A fitted model's guesses (not first-principles results):

Within ML-r2SCAN+rVV10 shifted to the HSE06 gap, monoclinic K5CrMoCl5F3 (P21/c) is found to have a birefringence at long wavelengths of 0.033.
Within ML-r2SCAN+rVV10 shifted to the HSE06 gap, monoclinic strontium indium sulfide (SrIn2S4) (P21/c) is found to have a birefringence at long wavelengths of 0.070.
tetragonal RbVO2(SO4) (I4/mmm) was studied in ML-r2SCAN shifted to the HSE06 gap, where its birefringence at long wavelengths equals 0.131.
Within ML-r2SCAN shifted to the HSE06 gap, tetragonal Ra2CaO2F2 (I4/mmm) is found to have a birefringence at long wavelengths of 0.0230.
triclinic Nd13Cd8O30 (P-1) was studied in ML-r2SCAN+U shifted to the HSE06 gap, where its birefringence at long wavelengths equals 0.30.
Within ML-r2SCAN+rVV10 shifted to the HSE06 gap, monoclinic InSbSe3 (Pm) is found to have a birefringence at long wavelengths of 0.30.
monoclinic Li2Mg3Cl8 (C2/m) was studied in ML-r2SCAN shifted to the HSE06 gap, where its birefringence at long wavelengths equals 0.0081.
Within ML-r2SCAN+rVV10 shifted to the HSE06 gap, Sn2GeSe4 (P21) is found to have a birefringence at long wavelengths of 0.204.
ZnFeO(SbO4) (P212121) was studied in ML-r2SCAN+U shifted to the HSE06 gap, where its birefringence at long wavelengths equals 0.054.
Within ML-r2SCAN shifted to the HSE06 gap+SOC, monoclinic KNa2InCl4 (P2/m) is found to have a birefringence at long wavelengths of 0.0164.
trigonal Fr3AtCl2 (P-3m1) was studied in ML-r2SCAN+rVV10 shifted to the HSE06 gap, where its birefringence at long wavelengths equals 0.0076.
Within ML-r2SCAN shifted to the HSE06 gap, Rb3Gd(InH4)6 (P21/c) is found to have a birefringence at long wavelengths of 0.0121.
orthorhombic rubidium sulfide (Rb2S) (Pnma) was studied in ML-r2SCAN+rVV10 shifted to the HSE06 gap, where its birefringence at long wavelengths equals 0.0178.
Within ML-r2SCAN shifted to the HSE06 gap, rhombohedral LuSiO (R-3m) is found to have a birefringence at long wavelengths of 0.29.
Within ML-r2SCAN shifted to the HSE06 gap+SOC, NaNb2VPS12 (P32) is found to have a birefringence at long wavelengths of 0.226.
monoclinic Na3B2AsO6 (C2/m) was studied in ML-r2SCAN shifted to the HSE06 gap, where its birefringence at long wavelengths equals 0.113.
Within ML-r2SCAN shifted to the HSE06 gap, triclinic K2Sr3LiInP23 (P-1) is found to have a birefringence at long wavelengths of 0.168.
monoclinic sodium trisulfide (Na2S3) (C2/c) was studied in ML-r2SCAN shifted to the HSE06 gap, where its birefringence at long wavelengths equals 0.56.
Within ML-r2SCAN+rVV10 shifted to the HSE06 gap, FrSrSb (P4/nmm) is found to have a birefringence at long wavelengths of 0.0268.
Within ML-r2SCAN shifted to the HSE06 gap, BeGe2 (P43212) is found to have a birefringence at long wavelengths of 0.065.
Within ML-r2SCAN+rVV10 shifted to the HSE06 gap, monoclinic Tl2Sn(BO3)2 (P21) is found to have a birefringence at long wavelengths of 0.051.
Within ML-r2SCAN shifted to the HSE06 gap, triclinic SrHf15O31 (P1) is found to have a birefringence at long wavelengths of 0.049.
Within ML-r2SCAN shifted to the HSE06 gap+SOC, Cs5BiMo4O16 (C2/c) is found to have a birefringence at long wavelengths of 0.0198.
Within ML-r2SCAN+rVV10 shifted to the HSE06 gap, monoclinic C8H16Sb6S2 (C2/c) is found to have a birefringence at long wavelengths of 0.43.